Machine-learning estimates, not calculations

Task: estimate the ML-r2SCAN+rVV10 result for Cu3Au(111) on top of Li2SiO3(100) (lithium metasilicate structure) (remark: this method failed a lab check: a work of adhesion's change between two substrates).
Answer: separation work 0.6 J/m2

Q: What does ML-r2SCAN+rVV10 give for YSi(111) (Cmcm) on top of CdO(100) (Fm-3m) (remark: this method failed a lab check: work of separation)?
A: The ideal work of separation (W_sep) is 1.9 J/m2.

Task: estimate the ML-r2SCAN+rVV10 result for GaSb(111)A (F-43m) on top of InP(111)A (F-43m).
Answer: ideal work of separation (W_sep) 1.7 J/m2

Task: estimate the ML-r2SCAN+rVV10 result for P63/mmc Be(0001) on I41/amd Sn(100).
Answer: ideal work of separation (W_sep) 1.3 J/m2

Task: estimate the ML-r2SCAN+rVV10 result for LaRu2(111) (Fd-3m) on top of NbRu(101) (P4/mmm).
Answer: ideal work of separation (W_sep) 3.4 J/m2

Task: estimate the ML-r2SCAN+rVV10 result for SiGe(110) (F-43m) on top of Bi2MoO6(120) (Pca21).
Answer: ideal work of separation (W_sep) 1.4 J/m2

Task: estimate the ML-r2SCAN+rVV10 result for VNi3(001) (I4/mmm) on top of MgSc2S4(100) (Fd-3m) (remark: this method failed a lab check: work of separation).
Answer: ideal work of separation (W_sep) 1.9 J/m2

Task: estimate the ML-r2SCAN+rVV10 result for Pb(001) on top of Mo-terminated Mo2B(001) (CuAl2 structure) (remark: this method has passed no lab check, and failed one on pairs that react).
Answer: separation work 2.2 J/m2

Q: What does ML-r2SCAN+rVV10 give for ScGe(111) (Cmcm) on top of Nb3Te4(10-10) (P63/m)?
A: The ideal work of separation (W_sep) is 1.3 J/m2.

Task: estimate the ML-r2SCAN+rVV10 result for WTe2(001) (Pmn21) on top of W2B(211) (I4/mcm).
Answer: ideal work of separation (W_sep) 1.3 J/m2

Task: estimate the ML-r2SCAN+rVV10 result for ThRh3(111) (Pm-3m) on top of SrAg5(0001) (P6/mmm).
Answer: ideal work of separation (W_sep) 2.6 J/m2

Q: What does ML-r2SCAN+rVV10 give for BaSnF6(11-20) (R-3) on top of Cr2O3(0001) (R-3c)?
A: The ideal work of separation (W_sep) is 0.5 J/m2.